Compound; Symmetry; Theory; Remark; Predicted energy gap [eV]
Sr2Bi2ZnTi3O12; P42cm; ML-r2SCAN; -; 2.48
As3Cs10Ge12Rb5S36; #84; ML-r2SCAN+rVV10; -; 2.44
AuMg2Sc8; #12; ML-r2SCAN; -; 0.00
Li4NdP3; #123; ML-r2SCAN; 4f levels left out; 0.04